{"formula": "Pnma TlAgTe(101) on I4/mmm Li2CN2(100)", "xc": "ML-r2SCAN+rVV10", "interface dipole potential [eV]": 0.37}
{"formula": "Fm-3m ZrB12(100)/F-43m ScPdSb(110), coincidence cell 2", "xc": "ML-r2SCAN+rVV10", "interface dipole potential [eV]": 0.75}